Surrogate-model predictions

{"compound": "spinel ZnRh2O4(110) with a hexagonal WN(10-10) overlayer", "method": "estimated r2SCAN+rVV10", "remark": "this method failed a lab check: work of separation", "work of separation per unit area [J/m2]": 2.08}
{"compound": "AuCu3-type TmIn3(110) with a B2 TiTc(110) overlayer", "method": "estimated r2SCAN+rVV10", "work of separation per unit area [J/m2]": 3.11}
{"compound": "monoclinic Ni3Sn4(001) with a trigonal HfTe2(0001) overlayer", "method": "estimated r2SCAN+rVV10", "work of separation per unit area [J/m2]": 0.6}
{"compound": "P-421c Pd4Se(001) on Fm-3m MgSe(100)", "method": "estimated r2SCAN+rVV10", "remark": "this method failed a lab check: work of separation", "work of separation per unit area [J/m2]": 1.58}
{"compound": "cubic PbSe(100) with a monoclinic Li3TaO4(001) overlayer", "method": "estimated r2SCAN+rVV10", "work of separation per unit area [J/m2]": 0.58}
{"compound": "hexagonal Ru(0001) with a cubic NiAl(110) overlayer", "method": "estimated r2SCAN+rVV10", "work of separation per unit area [J/m2]": 4.6}
{"compound": "bcc Mo(110) with a hexagonal Sr(0001) overlayer", "method": "estimated r2SCAN+rVV10", "work of separation per unit area [J/m2]": 2.08}
{"compound": "rhombohedral Sb(0001) with a cubic TiN(100) overlayer", "method": "estimated r2SCAN+rVV10", "work of separation per unit area [J/m2]": 0.64}